Estimates for ideal, clean interfaces

We ran ML-estimated r²SCAN+rVV10 on RbErS2 (10-14) (R-3m) on Li2Te (111) (Fm-3m) and found that its ideal work of separation (W_sep) is 0.6 J/m².
We ran ML-estimated r²SCAN+rVV10 on PbS (100) (Fm-3m) on In4Sn3O12 (100) (P-1) and found that its ideal work of separation (W_sep) is 0.9 J/m².